Estimated by a model fitted to DFT

Within ML-estimated r2SCAN+rVV10, the tetragonal CoGa3(001)/tetragonal SnO(001) interface (remark: this method failed a lab check: work of separation) is found to have a work of separation of 1.02 J/m². the cubic Ir(111)/cubic LaS(100) interface was studied in ML-estimated r2SCAN+rVV10, where its work of separation equals 2.83 J/m². Within ML-estimated r2SCAN+rVV10, the 3C-Ag(110)/rhombohedral Ni3Se2(01-12) interface is found to have a work of separation of 1.14 J/m². F-43m BeSe(110) on I41/a CaWO4(001) was studied in ML-estimated r2SCAN+rVV10, where its work of separation equals 0.6 J/m². the cubic V3Sb(100)/Nowotny–Juza LiZnN(100) interface was studied in ML-estimated r2SCAN+rVV10 (remark: this method failed a lab check: work of separation), where its work of separation equals 2.92 J/m². Within ML-estimated r2SCAN+rVV10, the orthorhombic CrB(010)/monoclinic TiO(001) interface is found to have a work of separation of 3.56 J/m². Within ML-estimated r2SCAN+rVV10, the tetragonal Zr2Ni(110)/cubic perovskite RbCaF3(100) interface (remark: this method failed a lab check: work of separation) is found to have a work of separation of 1.26 J/m². the tetragonal TiAl(001)/1T-PtTe2(0001) interface was studied in ML-estimated r2SCAN+rVV10, where its work of separation equals 2.41 J/m².